Values estimated by a neural network for real and hypothetical materials (not simulated directly).

Crystal	Symmetry	Case	Functional	Remark	Result
Y₅AgSe₈	No. 12	N_Se	ML-DD-RSH-CAM	further charges may be stable	(-1/0) defect level above the top of the valence band 0.19 eV
PdF₄(110)/ZnGeAs₂(100) interface	-	-	ML-r2SCAN+rVV10	this method failed a lab check	work of separation 2.97 J/m²
ordered IrGe₀.₂₅Si₀.₇₅	No. 6	-	ML-DFT-r2SCAN	-	bare plasma frequency ωpl 4.39 eV
Ru impurity in Co at T = 700 K	-	-	ML-DFT-r2SCAN	-	Gibbs free energy of grain boundary segregation -0.23 eV